Estimates, from a fitted model

# ML-estimated bandgap [electron volts]; ML-estimated point of fusion [K]; ML-estimated total thermal conductivity [W m⁻¹ K⁻¹]; ML-estimated polycrystalline Young's modulus [GPa]
Cs1.92RbTbK0.08Br6 is 5.18 1080 0.493 17.1
FRe₃S₄ is 1.67 1254 2.72 67
Sn2SbS1.31Se0.69I3 is 1.56 678 0.459 25.6
Y2ZnRuO6 is 1.19 1778 2.82 158
MgPt₂Se₃ is 0.96 1324 2.36 74
Rb₄Ge(AsSe₃)₄ is 1.62 720 0.63 21.2
orthorhombic LiYb(TeO₃)₂ [Pnma] is 3.20 1253 1.91 76
Rb₂LiGaCl₆ is 5.56 718 0.81 27.8